Properties predicted by machine learning for materials that may not exist:

Within ML-r²SCAN, the (210) surface plane of NSc (space group Pnma, no. 62) is found to have an E_surf of 1.48 J/m².

S in Ti at 650 K was studied in ML-r²SCAN, where its Gibbs free energy of grain boundary segregation equals -0.49 eV.